Rough figures, taken from calculations and perturbed at random.

Note that the approximate DFT-r2SCAN ΔE_seg (Si₀.₂₅Ge₀.₇₅ bulk → interface) for H in an interfacial interstitial site of the Ge-on-Si₀.₂₅Ge₀.₇₅(001) heterostructure (1.59×10¹⁴ atoms/cm²) (remark: the alloy is an ordered stand-in) is about 0.10 eV.
With the approximate DFT-r2SCAN functional, the ΔE_seg (Si₀.₅Ge₀.₅ bulk → interface) for Te in place of Ge or Si at the interface of Si0.5Ge0.5 on Si(001) (0.84×10¹⁴ per cm²) (remark: the alloy is an ordered stand-in) works out to about -0.17 eV.
When Bi in place of P at the interface of In0.5Al0.5P on In0.5Ga0.5P(001) (1.55×10¹⁴ per cm²) is treated with approximate DFT-r2SCAN, the ΔE_seg (In₀.₅Al₀.₅P bulk → interface) is about -0.28 eV.
The approximate DFT-r2SCAN functional places the ΔE_seg (Si₀.₅Ge₀.₅ bulk → interface) for an interfacial Zn_Ge or Zn_Si defect in the Si₀.₅Ge₀.₅/Si(110) heterostructure (1.19×10¹⁴ atoms/cm²) (remark: the alloy is an ordered stand-in) at about 0.1 eV.
The short answer is that the approximate DFT-r2SCAN ΔE_seg (In₀.₅Al₀.₅As bulk → interface) for iron sitting on aluminum or indium sites where the In₀.₅Al₀.₅As layer meets the underlying InP(001) (1.43×10¹⁴ atoms/cm²) is about -0.17 eV.
Entry for an interfacial In_Ge or In_Si defect in the Si₀.₅Ge₀.₅/Si(110) heterostructure (1.19×10¹⁴ atoms/cm²) (remark: the alloy is an ordered stand-in): approximate DFT-HSE06 interface segregation energy E_seg with respect to bulk Si = about -0.32 eV.
For Ge on (001) Si with N substitution for either Ge or Si at the interface (1.69×10¹⁴ atoms/cm²) (remark: another sort of site lies lower), the interface segregation energy E_seg with respect to bulk Ge at the approximate DFT-HSE06 level of theory is -0.48 eV.
Question: For Sn in place of Al or Ga at the interface of AlN on GaN(0001) (0.71×10¹⁴ per cm²), what is the ΔE_seg (GaN bulk → interface) in approximate DFT-r2SCAN? Answer: about 0.3 eV.
With the approximate DFT-r2SCAN functional, the ΔE_seg (In₀.₅Ga₀.₅As bulk → interface) for interfacial As-site S in the In₀.₅Al₀.₅As/In₀.₅Ga₀.₅As(001) heterostructure (1.44×10¹⁴ atoms/cm²) works out to about 0.01 eV.
With the approximate DFT-r2SCAN functional, the ΔE_seg (AlAs bulk → interface) for interfacial As-site Te in the AlAs/GaAs(001) heterostructure (1.56×10¹⁴ atoms/cm²) works out to about 0.0 eV.
If you need the ΔE_seg (Si₀.₇₅Ge₀.₂₅ bulk → interface) for F as an interstitial at the interface of Si on Si0.75Ge0.25(001) (1.66×10¹⁴ per cm²) (remark: the alloy is an ordered stand-in), approximate DFT-HSE06 gives -0.11 eV.
If you need the ΔE_seg (Si₀.₇₅Ge₀.₂₅ bulk → interface) for Tl in place of Ge or Si at the interface of Si0.75Ge0.25 on Si(110) (1.19×10¹⁴ per cm²) (remark: the alloy is an ordered stand-in), approximate DFT-HSE06 gives 0.04 eV.
